- Sc2Pt4InGe (scandium platinum indium germanide) [Amm2]: ML-r2SCAN meta-GGA cohesion energy 5.6 eV/atom
- Al5Zn6GaSi3Ni6 [P4/nmm]: ML-r2SCAN meta-GGA cohesion energy 3.7 eV/atom
- ThTiO4 (thorium titanium oxide) [I41/a]: ML-r2SCAN meta-GGA cohesion energy 7.4 eV/atom
- Pd9AuSn2 intermetallic [P4/mmm]: ML-r2SCAN meta-GGA cohesion energy 4.2 eV/atom
- Ca4O3 (calcium oxide) [P2/m]: ML-r2SCAN meta-GGA cohesion energy 5.1 eV/atom
- TiCu3Zn intermetallic [Cmcm]: ML-r2SCAN meta-GGA cohesion energy 3.7 eV/atom
- Ba5Ge5As3Se2 [P2/m]: ML-r2SCAN meta-GGA cohesion energy 4.0 eV/atom
- Mo2Mn4Zn3Hf2B2 [Cmmm]: ML-r2SCAN meta-GGA cohesion energy 4.4 eV/atom
- Mg6NbV2Pd4 intermetallic [Pmm2]: ML-r2SCAN meta-GGA cohesion energy 3.6 eV/atom
- NdNiIn4 [Cmcm]: ML-r2SCAN meta-GGA cohesion energy 3.5 eV/atom
- BaLaAu4 intermetallic [P6/mmm]: ML-r2SCAN meta-GGA cohesion energy 4.1 eV/atom
- Ti2VRh intermetallic [Cmcm]: ML-r2SCAN meta-GGA cohesion energy 5.4 eV/atom
- AsInLa6O10S2 [P1]: ML-r2SCAN+rVV10 cohesion energy 6.3 eV/atom
- Mg4Rh3Zn intermetallic [I4/mmm]: ML-r2SCAN meta-GGA cohesion energy 3.5 eV/atom
- CoTiW2S6 (cobalt titanium tungsten sulfide) [P-62m]: ML-r2SCAN+rVV10 cohesion energy 5.5 eV/atom
- BrCl2Tl [C2]: ML-r2SCAN+rVV10 cohesion energy 2.4 eV/atom
- La6HgBi2 [P-62m]: ML-r2SCAN+rVV10 cohesion energy 4.2 eV/atom
- CaRh2As2 (calcium rhodium arsenide) [I4/mmm]: ML-r2SCAN meta-GGA cohesion energy 4.5 eV/atom
- HfMg3O20 (hafnium magnesium oxide) [P63/mcm]: ML-r2SCAN meta-GGA cohesion energy 3.7 eV/atom
- Mg3Ta4 intermetallic [I4/mmm]: ML-r2SCAN meta-GGA cohesion energy 5.2 eV/atom
- SSc3Se3 [P63/m]: ML-r2SCAN meta-GGA cohesion energy 5.2 eV/atom
- Y12Mg4ZnIr3 [Fmmm]: ML-r2SCAN meta-GGA cohesion energy 4.4 eV/atom
- La2Ga7Fe3Pt16 intermetallic [R3m]: ML-r2SCAN meta-GGA cohesion energy 5.5 eV/atom
- Cu3AsRh2Se12 [P4/nbm]: ML-r2SCAN meta-GGA cohesion energy 3.4 eV/atom
- Ni21Zn2O20 (nickel zinc oxide) [I-4m2]: ML-r2SCAN meta-GGA cohesion energy 4.7 eV/atom
- MgTa8In2 [C2/m]: ML-r2SCAN meta-GGA cohesion energy 6.3 eV/atom
- YZn3In intermetallic [I4mm]: ML-r2SCAN+rVV10 cohesion energy 2.7 eV/atom
- MoO7TeZn2 [P21]: ML-r2SCAN meta-GGA cohesion energy 4.5 eV/atom
- NbO12P2SeY [P21/c]: ML-r2SCAN meta-GGA cohesion energy 5.5 eV/atom
- Rb2Al2HfS6 (rubidium aluminum hafnium sulfide) [C2/m]: ML-r2SCAN+rVV10 cohesion energy 4.7 eV/atom
- Ni21Zn2H20 (nickel zinc hydride) [I4/mmm]: ML-r2SCAN meta-GGA cohesion energy 3.5 eV/atom
- Sr4Cu3Sb (strontium copper antimonide) [Pmm2]: ML-r2SCAN meta-GGA cohesion energy 3.0 eV/atom